Surrogate-model predictions

[estimated r²SCAN+rVV10] HfMo₂(111) (Fd3̄m)/WN(0001) (P6̄m2): separation work = 6.46 J/m²
[estimated r²SCAN+rVV10] Fm-3m Mg2Sn(110) on P21/m HfSe3(001): separation work = 0.69 J/m²
[estimated r²SCAN+rVV10] P63/mmc Ti(0001) on Fm-3m CsF(100) (remark: this method failed a lab check: work of separation): separation work = 0.7 J/m²
[estimated r²SCAN+rVV10] NaH(100) (Fm3̄m)/AlN(101̄0) (P6₃mc): separation work = 0.97 J/m²
[estimated r²SCAN+rVV10] Cr₂AlC(0001) (P6₃/mmc)/Co₂AlSi₂(0001) (P3̄m1): separation work = 4.69 J/m²
[estimated r²SCAN+rVV10] Fm-3m Al(110) on Cmcm BaZnOS(011) (remark: this method failed a lab check: work of separation): separation work = 0.96 J/m²
[estimated r²SCAN+rVV10] Co(101̄0) (P6₃/mmc)/Na(111) (Im3̄m): separation work = 1.61 J/m²
[estimated r²SCAN+rVV10] ZrSi(001) (Cmcm)/Al(100) (Fm3̄m): separation work = 2.32 J/m²
[estimated r²SCAN+rVV10] ScPt₃(100) (Pm3̄m)/In₂S₃(001) (I4₁/amd) (remark: this method failed a lab check: work of separation): separation work = 1.74 J/m²
[estimated r²SCAN+rVV10] V₃B₄(110) (Immm)/ThGe(100) (Fm3̄m): separation work = 3.03 J/m²
[estimated r²SCAN+rVV10] I4/m Ti5Te4(100) on P6/mmm TaB2(10-12): separation work = 1.42 J/m²
[estimated r²SCAN+rVV10] Pd(100) (Fm3̄m)/CdS(100) (F4̄3m) (remark: this method failed a lab check: work of separation): separation work = 2.42 J/m²
[estimated r²SCAN+rVV10] C(110) (Fd3̄m)/NaO(101̄0) (P6̄2m): separation work = 1.41 J/m²
[estimated r²SCAN+rVV10] Fd-3m LaPt2(100) on I4/mcm Mo2B(001): separation work = 3.71 J/m²
[estimated r²SCAN+rVV10] Pm-3m YZn(111) on Pnma Co2Si(101): separation work = 3.58 J/m²
[estimated r²SCAN+rVV10] AlInAs₂(100) (P4̄m2) [zincblende (110)]/Sr₂Nb₂O₇(010) (Cmc2₁): separation work = 1.15 J/m²
[estimated r²SCAN+rVV10] Al(100) (Fm3̄m)/LaMg(110) (Pm3̄m): separation work = 2.11 J/m²
[estimated r²SCAN+rVV10] TaO₂(110) (P4₂/mnm)/CuI(112̄0) (P6₃mc) (remark: this method failed a lab check: work of separation): separation work = 0.46 J/m²
[estimated r²SCAN+rVV10] Pm-3m CoGa(110) on Fm-3m Rb2O(110) (remark: this method failed a lab check: work of separation): separation work = 1.01 J/m²
[estimated r²SCAN+rVV10] YIr₂(110) (Fd3̄m)/RbLaSe₂(101̄4) (R3̄m) (remark: this method failed a lab check: work of separation): separation work = 1.55 J/m²
[estimated r²SCAN+rVV10] NaI(100) (Fm3̄m)/FeF₂(001) (P4₂/mnm): separation work = 0.92 J/m²
[estimated r²SCAN+rVV10] Ta₂N(112̄1̄) (P3̄1m)/Bi₂Se₃(0001) (R3̄m) (remark: this method failed a lab check: work of separation): separation work = 2.18 J/m²
[estimated r²SCAN+rVV10] V₃B₄(001) (Immm)/Cs₂S₃(110) (Cmc2₁) (remark: this method failed a lab check: work of separation): separation work = 1.24 J/m²
[estimated r²SCAN+rVV10] Hf₅Te₄(100) (I4/m)/RbAgO(110) (I4/mmm) (remark: this method failed a lab check: work of separation): separation work = 0.55 J/m²